Surrogate-model predictions

We ran ML-r2SCAN+rVV10 on Sn (100) bonded to C (111) (diamond structure) (remark: this method failed its lab check) and found that its work of separation is 0.48 J/m². When the Hf (0001)/CuS₂ (110) interface is calculated with ML-r2SCAN+rVV10, the work of separation is 4.77 J/m².